Approximate values from a learned model for materials that may not exist

RhSn/Si(111) interface, with Al segregation
functional: ML-r²SCAN with HSE06 band edges
remark: this method failed a lab check
n-type Schottky barrier: 0.63 eV

ZrCu₅/AlN(101̄0) interface
functional: ML-r²SCAN with HSE06 band edges
remark: this method failed a lab check
n-type Schottky barrier: 2.50 eV

MgB₂/diamond(100) interface
functional: ML-r²SCAN with HSE06 band edges
remark: this method failed a lab check
n-type Schottky barrier: 4.61 eV

Ru₂Si/GaN(101̄0) interface
functional: ML-r²SCAN with HSE06 band edges
remark: this method failed a lab check
n-type Schottky barrier: 1.07 eV

ScCu₂Ga/3C-SiC(110) interface
functional: ML-r²SCAN with HSE06 band edges
remark: this method failed a lab check
n-type Schottky barrier: 0.59 eV

Cr₃Si/CdS(0001) interface
functional: ML-r²SCAN with HSE06 band edges
remark: this method failed a lab check
n-type Schottky barrier: -0.09 eV

Zr₅Ge₃/F-terminated diamond(100) interface
functional: ML-r²SCAN with HSE06 band edges
remark: this method failed a lab check
n-type Schottky barrier: 0.45 eV

LuSi/CdS(0001) interface
functional: ML-r²SCAN with HSE06 band edges
remark: this method failed a lab check
n-type Schottky barrier: -0.38 eV

WSi2 on β-Ga2O3(100)
functional: ML-r²SCAN with HSE06 band edges
remark: this method failed a lab check
n-type Schottky barrier: 0.47 eV

TiN/3C-SiC(110) interface
functional: ML-r²SCAN with HSE06 band edges
remark: this method failed a lab check
n-type Schottky barrier: 0.44 eV

HfC/ZnO(101̄0) interface
functional: ML-r²SCAN with HSE06 band edges
remark: this method failed a lab check
n-type Schottky barrier: -0.26 eV

Zr2Co on ZnO(000-1)
functional: ML-r²SCAN with HSE06 band edges
remark: this method failed a lab check
n-type Schottky barrier: -0.09 eV

TaB₂/α-Ga₂O₃(0001) interface
functional: ML-r²SCAN with HSE06 band edges
remark: this method failed a lab check
n-type Schottky barrier: 0.54 eV

NiSb/N-terminated diamond(100) interface
functional: ML-r²SCAN with HSE06 band edges
remark: this method failed a lab check
n-type Schottky barrier: 3.22 eV

Ti₄P₃/β-Ga₂O₃(100) interface
functional: ML-r²SCAN with HSE06 band edges
remark: this method failed a lab check
n-type Schottky barrier: 0.13 eV

LaPd₃/β-Ga₂O₃(2̄01) interface
functional: ML-r²SCAN with HSE06 band edges
remark: this method failed a lab check
n-type Schottky barrier: -0.01 eV

NbAu₂/AlGaAs₂(001) interface
functional: ML-r²SCAN with HSE06 band edges
remark: this method failed a lab check
n-type Schottky barrier: 0.98 eV

Mo₃Ga/SiGe(100) interface
functional: ML-r²SCAN with HSE06 band edges
remark: this method failed a lab check
n-type Schottky barrier: 0.63 eV

ZrGe₂/ZnO(0001̄) interface
functional: ML-r²SCAN with HSE06 band edges
remark: this method failed a lab check
n-type Schottky barrier: 0.38 eV

Pt5Ga3 on InGaP2(110)
functional: ML-r²SCAN with HSE06 band edges
remark: this method failed a lab check
n-type Schottky barrier: 0.90 eV

Na/H-terminated diamond(100) interface
functional: ML-r²SCAN with HSE06 band edges
remark: this method failed a lab check
n-type Schottky barrier: 4.03 eV

ScIr₂/InAlAs₂(001) interface
functional: ML-r²SCAN with HSE06 band edges
remark: this method failed a lab check
n-type Schottky barrier: 0.37 eV

Rh₂P/Ge(110) interface
functional: ML-r²SCAN with HSE06 band edges
remark: this method failed a lab check
n-type Schottky barrier: 0.51 eV

PdBi₂/Si(110) interface
functional: ML-r²SCAN with HSE06 band edges
remark: this method failed a lab check
n-type Schottky barrier: 0.63 eV

ZrSi/β-Ga₂O₃(2̄01) interface
functional: ML-r²SCAN with HSE06 band edges
remark: this method failed a lab check
n-type Schottky barrier: -0.20 eV

RhSi/c-BN(110) interface
functional: ML-r²SCAN with HSE06 band edges
remark: this method failed a lab check
n-type Schottky barrier: 2.79 eV

TiAl on SiGe(110)
functional: ML-r²SCAN with HSE06 band edges
remark: this method failed a lab check
n-type Schottky barrier: 0.51 eV

TaC on c-BN(110)
functional: ML-r²SCAN with HSE06 band edges
remark: this method failed a lab check
n-type Schottky barrier: 2.98 eV

LaPt5 on CdTe(001)
functional: ML-r²SCAN with HSE06 band edges
remark: this method failed a lab check
n-type Schottky barrier: 0.35 eV

LuSi/AlP(110) interface
functional: ML-r²SCAN with HSE06 band edges
remark: this method failed a lab check
n-type Schottky barrier: 0.56 eV

NiZn/H-terminated diamond(100) interface
functional: ML-r²SCAN with HSE06 band edges
remark: this method failed a lab check
n-type Schottky barrier: 4.89 eV

Sn/AlN(101̄0) interface
functional: ML-r²SCAN with HSE06 band edges
remark: this method failed a lab check
n-type Schottky barrier: 2.48 eV